## Co2 In1 Ir2 La1 Ti2 in Cm, no. 8
ML-r2SCAN meta-GGA results
single-crystal elastic constant C66: 45.7 GPa

## Au3 Rh4 Y2 Zn1 in P-4m2, no. 115
ML-r2SCAN meta-GGA results
single-crystal elastic constant C66: 50.3 GPa

## Hf1 Mn2 P12 in C2/c, no. 15
ML-r2SCAN meta-GGA results
single-crystal elastic constant C66: 112.2 GPa

## C2 Ge1 La1 Sn1 in I4mm, no. 107
ML-r2SCAN meta-GGA results
single-crystal elastic constant C66: 69.4 GPa

## H4 K2 N2 O2 Si1 in P21/c, no. 14
ML-r2SCAN meta-GGA results
single-crystal elastic constant C66: 17.7 GPa

## Sr3Ga4Si3Sn in Immm
ML-r2SCAN meta-GGA results
single-crystal elastic constant C66: 29.7 GPa

## Ba2Cr3O10 in P-1
ML-r2SCAN meta-GGA results
single-crystal elastic constant C66: 22.7 GPa

## Mn2 O6 Ra1 Sr1 in Pc, no. 7
ML-r2SCAN+U results
single-crystal elastic constant C66: 65.5 GPa

## Cs1 In1 N12 in Imma, no. 74
ML-r2SCAN meta-GGA results
single-crystal elastic constant C66: 8.2 GPa

## K2ZnP4S12 in Cc
ML-r2SCAN meta-GGA results
single-crystal elastic constant C66: 6.7 GPa

## BaVCl6 in P-1
ML-r2SCAN+U results
single-crystal elastic constant C66: 13.8 GPa

## Ca2 In1 Pd3 W4 in P4/nmm, no. 129
ML-r2SCAN meta-GGA results
single-crystal elastic constant C66: 57.5 GPa